Surrogate-model predictions

| crystal | space group | system | functional | remark | result |
|---|---|---|---|---|---|
| monoclinic gallium sesquioxide | - | W at the Ga position paired with an interstitial F atom (W_Ga–Fᵢ) | estimated HSE06 | shallow levels aren't counted | double donor level (2+/+) below E_c 2.01 eV |
| 3C-carborundum | F4̄3m | diffusion of interstitial Ni, singly positive | surrogate HSE06 | - | migration barrier 1.9 eV |
| HfO2 | Pca21 | Al on Hf's site next to interstitial N | surrogate HSE06 | shallow levels aren't counted | triple donor level (3+/2+) above E_v 0.97 eV |
| α-gallium mononitride | - | Mn at the Ga position paired with Se at the N position (Mn_Ga–Se_N) | ML-predicted HSE06 | - | complex binding energy for Mn_Ga[+] + Se_N[+] -> (Mn_Ga–Se_N)[2+] (positive means attraction) 0.03 eV |
| corundum aluminum(III) oxide | R3̄c | diffusion of interstitial Zn, net charge 0 | estimated r2SCAN | - | migration barrier 1.47 eV |
| rocksalt magnesium monoxide | Fm3̄m | diffusion of interstitial Pt, net charge 0 | surrogate r2SCAN | - | migration barrier 0.81 eV |
| diamond-cubic elemental silicon | Fd3̄m | diffusion of interstitial Cr, singly positive | ML-predicted r2SCAN | - | migration barrier 0.73 eV |
| HfZrO4 | Pc | Fe on Zr's site next to Mg on Hf's site, an ordered alloy | estimated HSE06 | - | complex binding energy for Fe_Zr[0] + Mg_Hf[-] -> (Fe_Zr–Mg_Hf)[-] (positive means attraction) 0.62 eV |
| wurtzite aluminium nitride | P6₃mc | Ga at the Al position paired with an interstitial O atom (Ga_Al–Oᵢ) | ML-HSE06 | shallow levels aren't counted | transition level (0/2-) above E_v 3.08 eV |